Estimated by a model fitted to DFT

| formula | functional | remark | result |
|---|---|---|---|
| P63/mmc Tc(0001) on Fm-3m TbAs(100) | ML-r2SCAN+rVV10 | - | separation work 2.45 J/m2 |
| cubic NiAl(110) grown on orthorhombic Sb₂S₃(100) | ML-r2SCAN+rVV10 | this method failed a lab check: work of separation | separation work 0.71 J/m2 |
| tetragonal Ta₂Se(001) grown on orthorhombic Bi₂GeO₅(100) | ML-r2SCAN+rVV10 | this method failed a lab check: work of separation | separation work 0.33 J/m2 |
| bcc Nb(110) grown on B₂₇-TiB(001) | ML-r2SCAN+rVV10 | - | separation work 4.65 J/m2 |
| hexagonal Be(0001) grown on cubic CoSi₂(110) | ML-r2SCAN+rVV10 | - | separation work 3.19 J/m2 |
| cubic SrHg(111) grown on cubic GaN(111)A | ML-r2SCAN+rVV10 | this method failed a lab check: work of separation | separation work 1.95 J/m2 |
| P-6m2 ZrTe(10-10) on P-4m2 AlInP2(100) [zincblende (110)] | ML-r2SCAN+rVV10 | this method failed a lab check: work of separation | separation work 0.64 J/m2 |
| Y(0001)/Y₂Si₂O₇(110) interface | ML-r2SCAN+rVV10 | this method failed a lab check: a work of adhesion's change between two substrates | ideal work of separation (W_sep) 1.42 J/m2 |
| hexagonal Ti(0001) grown on cubic AlP(111)B | ML-r2SCAN+rVV10 | this method failed a lab check: work of separation | separation work 3.7 J/m2 |
| R-3m SrCN2(01-12) on Cmc21 BaMgF4(010) | ML-r2SCAN+rVV10 | - | separation work 0.98 J/m2 |
| hexagonal ZnO(0001)B grown on hexagonal MoTe₂(0001) | ML-r2SCAN+rVV10 | - | separation work 0.65 J/m2 |
| cubic Mo₃Ge(100) grown on rhombohedral InF₃(101̄4) | ML-r2SCAN+rVV10 | this method failed a lab check: work of separation | separation work 2 J/m2 |
| hexagonal Nb₅N₆(0001) grown on C15 NdMg₂(111) | ML-r2SCAN+rVV10 | - | separation work 2.8 J/m2 |
| pyrochlore Ca₂Nb₂O₇(110) grown on rhombohedral RbDyO₂(101̄4) | ML-r2SCAN+rVV10 | - | separation work 0.96 J/m2 |
| tetragonal MnAl(001) grown on cubic TmMg(100) | ML-r2SCAN+rVV10 | - | separation work 2.8 J/m2 |
| C15 YRh₂(110) grown on trigonal CaZn₂P₂(0001) | ML-r2SCAN+rVV10 | this method failed a lab check: work of separation | separation work 2.34 J/m2 |
| Immm Nb3B4(001) on P63/mmc Tm(0001) | ML-r2SCAN+rVV10 | - | separation work 3.64 J/m2 |
| Fm-3m DyH2(111) on I4/mcm CuAl2(110) | ML-r2SCAN+rVV10 | - | separation work 1.85 J/m2 |
| tetragonal NbAs(101) grown on anti-ThCr2Si2-type La₂BiO₂(103) | ML-r2SCAN+rVV10 | - | separation work 1.36 J/m2 |
| cubic LaMg(111) grown on fcc Pt(111) | ML-r2SCAN+rVV10 | - | separation work 4.18 J/m2 |
| Cmcm Pd3S(001) on P4/mmm PdHg(101) | ML-r2SCAN+rVV10 | - | separation work 1.97 J/m2 |
| tetragonal Ca₄As₂O(101) grown on trigonal CaMg₂Bi₂(0001) | ML-r2SCAN+rVV10 | - | separation work 1.15 J/m2 |
| orthorhombic Cu₂GeTe₃(010) grown on perovskite LaLuO₃(100) | ML-r2SCAN+rVV10 | this method failed a lab check: work of separation | separation work 0.98 J/m2 |
| Cmcm HfGe2(010) on P-3m1 Co2AlSi2(01-11) | ML-r2SCAN+rVV10 | - | separation work 3.1 J/m2 |